a-SiO2/(Li,Sn)Ox/a-HfO2 (Li:Sn = 50:50 in the interlayer) | ML-DFT-r2SCAN (remark: a learned potential made the glass; this method failed a lab check; the HfO2 is largely crystalline) | gate threshold voltage shift: -0.47 V
Al2Co4O18Zr3 (space group No. 25) | ML-r2SCAN+U (remark: without LO-TO splitting) | top zone-centre optical mode: 857 cm⁻¹
MgNa2O12Si5 (space group No. 13), Al_Si | ML-DFT-HSE06 (remark: further charges may be stable) | (−/0) acceptor level above the valence band: 1.0 eV
Br3LiPb3S4Si (0001) (space group No. 156) | ML-DFT-r2SCAN | E_vac − E_VBM: 6.6 eV
AlP–Ga0.0625In0.9375As heterointerface, strained to ZnTe (110) | ML-HSE06 + spin-orbit coupling (remark: this method failed a lab check) | valence-band offset (first layer minus the second layer): -0.5 eV
amorphous zirconium-antimony-tellurium-sulfur (42 at.% Zr, 32 at.% Sb, 10 at.% Te and 16 at.% S) | ML-r2SCAN+rVV10 (remark: a learned potential made the glass) | gravimetric density: 6.0 g/cm^3
Bi3K (space group No. 221) | ML-r2SCAN+rVV10 (remark: without LO-TO splitting) | top zone-centre optical mode: 109 cm⁻¹
amorphous Hf47Al20Zr18Sb15 oxynitride with 23% N | ML-r2SCAN+rVV10 (remark: a learned potential made the glass) | energy of formation ΔEf: -2.9 eV atom⁻¹
Ca2LaZn3 (space group P4/mmm) | ML-DFT-r2SCAN | bulk modulus K: 40 GPa
amorphous In76Ge12Zn9Sn3 oxide | ML-r2SCAN+rVV10 (remark: a learned potential made the glass) | gravimetric density: 6.5 g/cm^3
Li3Tl(NO3)4 (space group R32), Li vacancy, in the growth that favours it most | ML-r2SCAN with HSE06 band edges (remark: further charges may be stable) | E_form (EF at midgap): 0.2 eV
CoIrW2 (space group No. 123), Ir/W site exchange, charge: 0 | ML-DFT-r2SCAN | swap energy ΔE_swap for two nearby atoms: 0.7 eV
a-Sn15.8In13.6Ga7.4O63.2 | ML-r2SCAN+rVV10 (remark: a learned potential made the glass) | gravimetric density: 6.5 g/cm^3
Hg0.25Mg0.75S0.5625Te0.4375–InP0.875As0.125 heterointerface, strained to In0.875Al0.125As (001) | ML-HSE06 + spin-orbit coupling (remark: this method failed a lab check) | conduction-band offset (second layer minus the first layer): -0.4 eV
Hg2MgS4Zn (space group No. 82), V_Zn, under the most favorable growth conditions for the defect | ML-r2SCAN+rVV10 with HSE06 band edges (remark: further charges may be stable) | E_form (EF at midgap): 1.8 eV
Li2Na2S4Th (space group No. 1) | ML-DFT-HSE06 | estimated bandgap energy: 3.7 eV
amorphous Mo73W17Ti10 oxide | ML-r2SCAN+rVV10 (remark: a learned potential made the glass) | energy of formation ΔEf: -2.3 eV atom⁻¹
RuBO3 (space group R-3c) | ML-r2SCAN, quasi-harmonic to first order | mean linear thermal expansion coefficient at 300 K from r2SCAN: 4 ppm/°C
F2Ge2S6 (space group No. 7), V_S | ML-DFT-HSE06 (remark: further charges may be stable) | (0/+) donor level above the valence band: 0.1 eV
BaNb4O11 (space group No. 182), V_O^×, under oxygen-rich conditions | ML-DFT-r2SCAN | ΔEf: 4.5 eV
GaAs/Al0.75Ga0.25As0.875Sb0.125 on GaAs(001) | ML-HSE06 + spin-orbit coupling (remark: this method failed a lab check) | conduction-band offset (second layer minus the first layer): 0.2 eV
Cr2O6W (space group No. 136) | ML-DFT-r2SCAN | mean κ_lat at 300 K with no phonon–isotope scattering (r2SCAN phonon BTE): 26 W/mK
Al10CaPd (space group No. 147) | ML-DFT-r2SCAN | unscreened plasma frequency: 5.3 eV
double-layer PI2Cl2 | ML-r2SCAN+rVV10 (remark: this method failed a lab check) | work of adhesion (Wad): 0.18 J/m²